ML estimates (not calculations)

ML-r2SCAN run on C3H9Br2N [P21/c], at 300 K finished: isotopically pure lattice thermal conductivity = 0.86 W/(m K)
ML-r2SCAN run on triclinic C16H13NO [P-1, no. 2], 300 K finished: isotopically pure lattice thermal conductivity = 1.74 W/(m K)
ML-r2SCAN run on Al31SbN32 [P-43m], at 300 K finished: isotopically pure lattice thermal conductivity = 60 W/(m K)
ML-r²SCAN+rVV10 run on monoclinic NbI3Br [C2/m, no. 12] finished: mean lattice thermal conductivity with one isotope of each element at 300 K by the Boltzmann equation in r2SCAN = 1.23 W/(m K)
ML-r²SCAN+rVV10 run on K15Rb7Al7In6Te2As19 [C2/c] finished: mean lattice thermal conductivity with one isotope of each element at 300 K by the Boltzmann equation in r2SCAN = 0.49 W/(m K)
ML-r²SCAN+rVV10 run on monoclinic Ga3SeS2O [P2/m, no. 10], 300 K finished: isotopically pure lattice thermal conductivity = 7.0 W/(m K)
ML-r2SCAN run on triclinic Cs3Te2LiAsP17 [P1, no. 1] finished: mean lattice thermal conductivity with one isotope of each element at 300 K by the Boltzmann equation in r2SCAN = 0.33 W/(m K)
ML-r2SCAN run on orthorhombic Mg9Zn3Ga4N12 [Fdd2, no. 43] finished: mean lattice thermal conductivity with one isotope of each element at 300 K by the Boltzmann equation in r2SCAN = 7.5 W/(m K)
ML-r2SCAN run on monoclinic La23GdO31Cl8F [Cm, no. 8], 300 K finished: isotopically pure lattice thermal conductivity = 2.97 W/(m K)
ML-r2SCAN run on cubic Gd2W3O12 [Ia-3d, no. 230], 300 K finished: isotopically pure lattice thermal conductivity = 1.25 W/(m K)
ML-r2SCAN run on MnNb2O6 [C2/c] finished: mean lattice thermal conductivity with one isotope of each element at 300 K by the Boltzmann equation in r2SCAN = 3.9 W/(m K)
ML-r²SCAN+U run on YCrO3 [Pnma], at 300 K finished: isotopically pure lattice thermal conductivity = 9.7 W/(m K)